Machine-learning estimates, not calculations

Q: What does ML-predicted r²SCAN+rVV10 give for Cmcm VB(111) on I4/m Ti5Se4(110)?
A: The work per unit area to separate the interface into two free surfaces is 2.1 J/m^2.

Task: estimate the ML-predicted r²SCAN+rVV10 result for a film of TiRe (110) on Co2MnGa (100).
Answer: work per unit area to separate the interface into two free surfaces 5.27 J/m^2

Q: What does ML-predicted r²SCAN+rVV10 give for a film of TeO2 (101) on SrCaSi (100)?
A: The work per unit area to separate the interface into two free surfaces is 2.4 J/m^2.

Task: estimate the ML-predicted r²SCAN+rVV10 result for a film of ZrC (100) on NiGe (001).
Answer: work per unit area to separate the interface into two free surfaces 2.14 J/m^2

Q: What does ML-predicted r²SCAN+rVV10 give for the NiSi (111) (MnP type)–Cr (110) interface (remark: this method has passed no lab check, and failed one on pairs that react)?
A: The reversible work per unit area to separate the interface into two free surfaces is 4.18 J/m^2.

Q: What does ML-predicted r²SCAN+rVV10 give for a film of Pt (110) on TiS3 (10-1) (remark: this method failed a lab check: work of separation)?
A: The work per unit area to separate the interface into two free surfaces is 1.99 J/m^2.

Q: What does ML-predicted r²SCAN+rVV10 give for Fm-3m NdTe(100) on Pna21 ZnCl2(110) (remark: this method failed a lab check: work of separation)?
A: The work per unit area to separate the interface into two free surfaces is 0.77 J/m^2.

Q: What does ML-predicted r²SCAN+rVV10 give for P63/mmc Co(0001) on I4/mcm Hf2Si(211)?
A: The work per unit area to separate the interface into two free surfaces is 4.17 J/m^2.

Task: estimate the ML-predicted r²SCAN+rVV10 result for a film of Li (110) on BaAg5 (11-21).
Answer: work per unit area to separate the interface into two free surfaces 1.41 J/m^2

Task: estimate the ML-predicted r²SCAN+rVV10 result for a film of Bi2S3 (100) on Bi2SiO5 (110).
Answer: work per unit area to separate the interface into two free surfaces 0.44 J/m^2

Q: What does ML-predicted r²SCAN+rVV10 give for a film of LaRhO3 (100) on Mg2Ge (110)?
A: The work per unit area to separate the interface into two free surfaces is 2.49 J/m^2.

Q: What does ML-predicted r²SCAN+rVV10 give for Fddd TiGe2(001) on R-3c Ga2O3(0001) (remark: this method failed a lab check: work of separation)?
A: The work per unit area to separate the interface into two free surfaces is 1.55 J/m^2.

Q: What does ML-predicted r²SCAN+rVV10 give for a film of BaF2 (111) on AgScSe2 (10-10)?
A: The work per unit area to separate the interface into two free surfaces is 0.89 J/m^2.

Task: estimate the ML-predicted r²SCAN+rVV10 result for a film of Ni3Se2 (01-12) on BaPbO3 (121) (remark: this method failed a lab check: work of separation).
Answer: work per unit area to separate the interface into two free surfaces 1.08 J/m^2

Q: What does ML-predicted r²SCAN+rVV10 give for the GaN (10−10) (wurtzite type)–Ag (001) interface (remark: this method failed its lab check)?
A: The reversible work per unit area to separate the interface into two free surfaces is 1.37 J/m^2.

Q: What does ML-predicted r²SCAN+rVV10 give for Pm-3m MgPd(100) on Fd-3m HfW2(111)?
A: The work per unit area to separate the interface into two free surfaces is 4.42 J/m^2.

Q: What does ML-predicted r²SCAN+rVV10 give for a film of NbIr3 (100) on Ni (110)?
A: The work per unit area to separate the interface into two free surfaces is 4.94 J/m^2.

Q: What does ML-predicted r²SCAN+rVV10 give for the TiAl-terminated Ti3AlN (001) (antiperovskite type)–Ru (0001) interface (remark: this method has passed no lab check, and failed one on pairs that react)?
A: The reversible work per unit area to separate the interface into two free surfaces is 4.7 J/m^2.

Task: estimate the ML-predicted r²SCAN+rVV10 result for a film of NbIr (110) on HgF2 (100) (remark: this method failed a lab check: work of separation).
Answer: work per unit area to separate the interface into two free surfaces 4.01 J/m^2

Q: What does ML-predicted r²SCAN+rVV10 give for P63/mmc MnSb(10-10) on Pm-3m HfRu(100)?
A: The work per unit area to separate the interface into two free surfaces is 2.95 J/m^2.

Q: What does ML-predicted r²SCAN+rVV10 give for Fm-3m CeO2(111) on Fm-3m BaO(100)?
A: The work per unit area to separate the interface into two free surfaces is 0.56 J/m^2.

Task: estimate the ML-predicted r²SCAN+rVV10 result for a film of ilmenite-type CaSnO3 (01-12) on K3Bi (10-10).
Answer: work per unit area to separate the interface into two free surfaces 0.6 J/m^2

Q: What does ML-predicted r²SCAN+rVV10 give for a film of HfC (100) on YNbO4 (010) (remark: this method failed a lab check: work of separation)?
A: The work per unit area to separate the interface into two free surfaces is 0.84 J/m^2.

Task: estimate the ML-predicted r²SCAN+rVV10 result for a film of TaB2 (0001) on TiSi2 (001) [Fddd].
Answer: work per unit area to separate the interface into two free surfaces 4.9 J/m^2

Task: estimate the ML-predicted r²SCAN+rVV10 result for Cmcm NbB(111) on Fdd2 Y3Ge5(011).
Answer: work per unit area to separate the interface into two free surfaces 3.05 J/m^2

Task: estimate the ML-predicted r²SCAN+rVV10 result for a film of CaTi2O4 (001) on Mo (100).
Answer: work per unit area to separate the interface into two free surfaces 2.72 J/m^2

Q: What does ML-predicted r²SCAN+rVV10 give for a film of FeAs2 (101) on KDyS2 (10-14)?
A: The work per unit area to separate the interface into two free surfaces is 0.82 J/m^2.

Task: estimate the ML-predicted r²SCAN+rVV10 result for a film of YCu5 (10-10) on TaIr3 (111).
Answer: work per unit area to separate the interface into two free surfaces 3.91 J/m^2

Q: What does ML-predicted r²SCAN+rVV10 give for a film of Bi (01-12) on Zn (10-10)?
A: The work per unit area to separate the interface into two free surfaces is 0.83 J/m^2.

Task: estimate the ML-predicted r²SCAN+rVV10 result for P21/m PbTi3O7(100) on P213 FeSi(110).
Answer: work per unit area to separate the interface into two free surfaces 1.12 J/m^2

Q: What does ML-predicted r²SCAN+rVV10 give for a film of Y4C5 (010) on KLaS2 (0001) (remark: this method failed a lab check: work of separation)?
A: The work per unit area to separate the interface into two free surfaces is 0.55 J/m^2.

Q: What does ML-predicted r²SCAN+rVV10 give for the ZrC (110) (rock salt type)–Rh (111) interface (remark: this method has passed no lab check, and failed one on pairs that react)?
A: The reversible work per unit area to separate the interface into two free surfaces is 4.96 J/m^2.